Approximate values from a learned model for known or invented materials.

We ran ML-G0W0 with spin-orbit coupling on Zn6Se2SO15 (C2/c) and found that its estimated band gap is 5.0 eV.
We ran ML-r2SCAN meta-GGA on the (20-1) surface of Ag2BaMo2O8 (C2/c) and found that its ionization potential (IP) is 6.1 eV.
When the Cr6C5N (122) surface (Pmm2) is calculated with ML-RPBE, the ΔE_H (RPBE) is -0.8 eV.
We ran ML-r2SCAN meta-GGA on Fr4BaSr3Sb3AsO12 (R3) (temperature: 300) and found that its average LTC at 300 K excluding isotope scattering, from r2SCAN Boltzmann transport calculations is 0.5 W m-1 K-1.
We ran ML-r2SCAN+rVV10 with HSE06 band edges on I-42d ZnGeAs2(110) on P42/mnm TiO2(100) and found that its band offset VBM(film) − VBM(substrate) is 2.9 eV.
We ran ML-r2SCAN meta-GGA on Pd4Mo5O17 (P-1) and found that its high-frequency dielectric constant is 9.
We ran ML-HSE06 hybrid DFT on Ca2ScVO6 (Fm-3m) and found that its estimated band gap is 2.6 eV.
We ran ML-HSE06 hybrid DFT on Mg0.47Si0.35Ta0.18OxNy glass (N/(N+O) = 0.33) (remark: a learned potential made the glass) and found that its estimated gap with tail states is 3.9 eV.
We ran ML-r2SCAN meta-GGA on the BaAg2Ga2 (011) surface (Pnma) and found that its work function φ is 2.5 eV.
When the Rh(001)/PbF2(111) interface is calculated with ML-r2SCAN+rVV10 (remark: this method failed a lab check), the work of separation is 1.0 J/m2.
We ran ML-r2SCAN meta-GGA on C4H14Br2N2O (C2/c) and found that its estimated band gap is 5.1 eV.
When BaCaAg2As2 (P-3m1) is calculated with ML-r2SCAN+rVV10, the hole effective mass mp* is 0.16 m_0.